Surrogate-model predictions

Fm-3m TiC(100) on Pnnm NiSb2(010) by ML-predicted r²SCAN+rVV10 → ideal work of separation (W_sep) 1.05 J/m²
P63/mmc VP(10-10) on R3m CsGeI3(11-20) by ML-predicted r²SCAN+rVV10 (remark: this method failed a lab check: work of separation) → ideal work of separation (W_sep) 0.47 J/m²
hafnium carbide (100) on a boron phosphide (110) substrate by ML-predicted r²SCAN+rVV10 (remark: this method failed a lab check: work of separation) → ideal work of separation (W_sep) 1.67 J/m²
IrGe(011) on a zinc hexafluorostannate (01-12) substrate by ML-predicted r²SCAN+rVV10 (remark: this method failed a lab check: work of separation) → ideal work of separation (W_sep) 0.53 J/m²
yttrium dihydride (111) on a Ca4P2O(001) substrate by ML-predicted r²SCAN+rVV10 (remark: this method failed a lab check: work of separation) → ideal work of separation (W_sep) 0.68 J/m²
β-W(100) on a CsAuCl3(001) substrate by ML-predicted r²SCAN+rVV10 (remark: this method failed a lab check: work of separation) → ideal work of separation (W_sep) 0.66 J/m²
Fm-3m Cu(110) on Cmmm Ta5B6(010) by ML-predicted r²SCAN+rVV10 → ideal work of separation (W_sep) 4.36 J/m²
silicon carbide (100) [F-43m] on a Ba2ZnAs2(010) substrate by ML-predicted r²SCAN+rVV10 → ideal work of separation (W_sep) 1.98 J/m²
tetragonal yttrium disilicide (001) on a Nb3Te(100) substrate by ML-predicted r²SCAN+rVV10 → ideal work of separation (W_sep) 2.98 J/m²
nickel germanide (011) on a NbRu(110) substrate by ML-predicted r²SCAN+rVV10 → ideal work of separation (W_sep) 3.65 J/m²
zirconium dihydride (101) on an iron diarsenide (010) substrate by ML-predicted r²SCAN+rVV10 (remark: this method failed a lab check: work of separation) → ideal work of separation (W_sep) 1.82 J/m²
Pm-3m VIr3(110) on Pnma YAlO3(100) by ML-predicted r²SCAN+rVV10 (remark: this method failed a lab check: work of separation) → ideal work of separation (W_sep) 2.71 J/m²
Ti5Al2C3(0001) on a titanium(0001) substrate by ML-predicted r²SCAN+rVV10 → ideal work of separation (W_sep) 4.6 J/m²
Pm-3m BaNbO3(100) on P41212 TeO2(101) by ML-predicted r²SCAN+rVV10 (remark: this method failed a lab check: work of separation) → ideal work of separation (W_sep) 1.83 J/m²
BaB2Se6(001) on a barium oxide (100) substrate by ML-predicted r²SCAN+rVV10 → ideal work of separation (W_sep) 0.34 J/m²
palladium(001) bonded to tungsten trioxide (−101) by ML-predicted r²SCAN+rVV10 (remark: this method failed a lab check: a work of adhesion's change between two substrates) → separation work 0.65 J/m²